Surrogate-model predictions

{"compound": "I4/mmm In(110) on Pm-3m LaCd(110)", "method": "ML-r2SCAN+rVV10", "work of separation [J/m²]": 1.73}
{"compound": "half-Heusler NbFeSb(110) covered by fcc Pb(111)", "method": "ML-r2SCAN+rVV10", "remark": "this method failed a lab check: work of separation", "work of separation [J/m²]": 1.63}
{"compound": "hexagonal Na₃P(0001) covered by tetragonal Ni₃P(110)", "method": "ML-r2SCAN+rVV10", "remark": "this method failed a lab check: work of separation", "work of separation [J/m²]": 0.99}
{"compound": "LaAlO₃(101̄4) (rhombohedral perovskite type) covered by Tl(0001)", "method": "ML-r2SCAN+rVV10", "remark": "this method failed a lab check: a work of adhesion's change between two substrates", "work of separation [J/m²]": 0.53}
{"compound": "tetragonal BaTe₂(100) covered by orthorhombic CsO(010)", "method": "ML-r2SCAN+rVV10", "work of separation [J/m²]": 0.68}
{"compound": "hexagonal Si₃N₄(101̄0) covered by rock-salt ThP(100)", "method": "ML-r2SCAN+rVV10", "remark": "this method failed a lab check: work of separation", "work of separation [J/m²]": 2.05}
{"compound": "rhombohedral B(101̄1) covered by hexagonal Pt₂B(0001)", "method": "ML-r2SCAN+rVV10", "remark": "this method failed a lab check: work of separation", "work of separation [J/m²]": 3.73}
{"compound": "rhombohedral RhF₃(011̄2) covered by orthorhombic Mo₂C(010)", "method": "ML-r2SCAN+rVV10", "remark": "this method failed a lab check: work of separation", "work of separation [J/m²]": 3.03}
{"compound": "Sc(0001) on Ti-ended Ti2SnC(0001) (211 MAX structure)", "method": "ML-r2SCAN+rVV10", "remark": "this method has passed no lab check, and failed one on pairs that react", "work of separation [J/m²]": 3.38}
{"compound": "MoSi2-type TaNi₂(112) covered by bcc Cr(110)", "method": "ML-r2SCAN+rVV10", "work of separation [J/m²]": 4.46}
{"compound": "P-6m2 WN(10-12) on Pnma TaVO5(100)", "method": "ML-r2SCAN+rVV10", "remark": "this method failed a lab check: work of separation", "work of separation [J/m²]": 1.32}
{"compound": "tetragonal Sr₃Ti₂O₇(001) covered by tetragonal ZnSnP₂(100)", "method": "ML-r2SCAN+rVV10", "work of separation [J/m²]": 0.51}
{"compound": "Mo(110) on MgF2(100) (rutile structure)", "method": "ML-r2SCAN+rVV10", "remark": "this method failed a lab check: a work of adhesion's change between two substrates", "work of separation [J/m²]": 0.62}
{"compound": "Fm-3m Xe(110) on P4/nmm AcOCl(001)", "method": "ML-r2SCAN+rVV10", "work of separation [J/m²]": 0.15}
{"compound": "orthorhombic SrSnO₃(001) covered by monoclinic Cu₂GeSe₃(010)", "method": "ML-r2SCAN+rVV10", "work of separation [J/m²]": 1.22}
{"compound": "I4/mcm W2B(001) on Fd-3m HfMo2(100)", "method": "ML-r2SCAN+rVV10", "work of separation [J/m²]": 5.6}
{"compound": "cubic LuPd(111) covered by cubic YZn(100)", "method": "ML-r2SCAN+rVV10", "work of separation [J/m²]": 2.71}
{"compound": "CsCl-type ThTe(111) covered by tetragonal Zr₂Si(001)", "method": "ML-r2SCAN+rVV10", "work of separation [J/m²]": 2.32}
{"compound": "zircon-type CaCrO₄(101) covered by trigonal Ag₂F(101̄0)", "method": "ML-r2SCAN+rVV10", "remark": "this method failed a lab check: work of separation", "work of separation [J/m²]": 1.09}
{"compound": "tetragonal Zr₂Si(001) covered by fcc Cu(111)", "method": "ML-r2SCAN+rVV10", "work of separation [J/m²]": 3.35}
{"compound": "Fd-3m LuRh2(110) on P3121 Te(10-10)", "method": "ML-r2SCAN+rVV10", "remark": "this method failed a lab check: work of separation", "work of separation [J/m²]": 2.69}
{"compound": "fcc Au(110) covered by tetragonal Hf₅Te₄(110)", "method": "ML-r2SCAN+rVV10", "work of separation [J/m²]": 1.66}
{"compound": "cubic ZrRu(100) covered by cubic LuPd(100)", "method": "ML-r2SCAN+rVV10", "work of separation [J/m²]": 5.63}
{"compound": "orthorhombic ScGe(111) covered by hexagonal TiB₂(0001)", "method": "ML-r2SCAN+rVV10", "work of separation [J/m²]": 3.53}
{"compound": "orthorhombic Sr₂Si(001) covered by hexagonal BeO(101̄0)", "method": "ML-r2SCAN+rVV10", "work of separation [J/m²]": 0.91}
{"compound": "cubic SrF₂(111) covered by tetragonal ZrO₂(001)", "method": "ML-r2SCAN+rVV10", "work of separation [J/m²]": 1.22}
{"compound": "trigonal Ti₂O(0001) covered by fcc Pb(111)", "method": "ML-r2SCAN+rVV10", "work of separation [J/m²]": 2.46}
{"compound": "orthorhombic In₄Te₃(010) covered by cubic Ti₂C(100)", "method": "ML-r2SCAN+rVV10", "remark": "this method failed a lab check: work of separation", "work of separation [J/m²]": 1.39}
{"compound": "orthorhombic Cu₃Sn(100) covered by cubic TbHg(100)", "method": "ML-r2SCAN+rVV10", "work of separation [J/m²]": 2.5}
{"compound": "tetragonal W₅Si₃(100) covered by hexagonal Ru(101̄1)", "method": "ML-r2SCAN+rVV10", "work of separation [J/m²]": 3.91}
{"compound": "hexagonal PrBr₃(112̄0) covered by cubic LaTe(100)", "method": "ML-r2SCAN+rVV10", "remark": "this method failed a lab check: work of separation", "work of separation [J/m²]": 0.48}
{"compound": "fcc Rh(111) covered by L21 Co₂FeAl(110)", "method": "ML-r2SCAN+rVV10", "work of separation [J/m²]": 4.83}